Ca3AsN(001) (Pnma) covered by Fe(110) (Im-3m), fit 2 was studied in ML-r2SCAN+rVV10 with HSE06 band edges (remark: this method failed a lab check), where its Schottky barrier to the valence band equals 0.45 eV.